About these data: all values are estimated by a machine-learned model of the named method and are neither calculated nor measured. Some random noise has been added.

Applied to the Ta2Si/SiGe(001) heterointerface hosting the Mo interstitial (remark: an idealized interface), surrogate r2SCAN gives the best-site segregation energy (interface minus semiconductor interior) as -2.82 eV.
Here the relaxed separation work (lower of the values for leaving the impurity on the film or on the substrate) for an interface holding Cl at a dose of 3.9e14 cm^-2 between Au(111) and B-ended ReB2(0001) (rhenium diboride structure) (remark: not checked against measurements) is given by surrogate r2SCAN as 0.2 J/m2.
The surrogate HSE06 result for the pair binding energy (energy of the isolated neutral defects minus that of the neutral pair) of a single Au atom replacing Si and Mn at a site normally held by Ge on neighbouring sites in SiGe (F-43m) is about 0.6 eV.
For the nearest-neighbour configuration of a vacancy left by a missing Si atom and Sn occupying one Si site in SiGe (F-43m), we find the surrogate HSE06 neutral-pair binding energy to be 0.9 eV.
Surrogate r2SCAN | a film of Pb(001) on TaN-ended TaN(11-21) (ε-TaN structure) with 1.3e15 atoms/cm² of C at the interface (remark: not checked against measurements) | relaxed separation work | 0.1 J/m2
